Surrogate-model predictions

crystal; functional; work of separation per unit area [J m⁻²]
Co2B(211) (I4/mcm)/VNi3(001) (I4/mmm) junction; ML-predicted r2SCAN+rVV10; 5.5